A fitted model's guesses for known or invented materials

With ML-HSE06 with spin–orbit coupling, we obtain for the MgSSe (50% Se)/Cd₀.₈₁₂₅Mg₀.₁₈₇₅S₀.₉₃₇₅Se₀.₀₆₂₅ heterojunction, strained to InP (001) (remark: this method failed a lab check) a valence band step from Cd₀.₈₁₂₅Mg₀.₁₈₇₅S₀.₉₃₇₅Se₀.₀₆₂₅ to MgS₀.₅Se₀.₅ of -0.29 eV.